Predictions of a model fitted to DFT for known or invented materials.

| Compound | Functional | Remark | Electron barrier [eV] |
|---|---|---|---|
| hexagonal Ti(0001)/cubic Li₃Sb(100) contact, lattice match 4 | ML-r²SCAN+rVV10 with HSE06 band edges | this method failed a lab check | 0.2 |